Machine-learning estimates, not calculations

{"compound": "TmMg(100)/YPt2(100)", "method": "ML-r2SCAN+rVV10", "ideal work of separation (W_sep) [J m⁻²]": 3.74}
{"compound": "molybdenum mononitride (10-11)/dimolybdenum boride (101)", "method": "ML-r2SCAN+rVV10", "ideal work of separation (W_sep) [J m⁻²]": 4.9}
{"compound": "Ta5B6(010)/Ba2PCl(10-14)", "method": "ML-r2SCAN+rVV10", "remark": "this method failed a lab check: work of separation", "ideal work of separation (W_sep) [J m⁻²]": 1.97}
{"compound": "Pm-3m BaMoO3(100) on P63/mmc PtSb(10-11)", "method": "ML-r2SCAN+rVV10", "ideal work of separation (W_sep) [J m⁻²]": 1.49}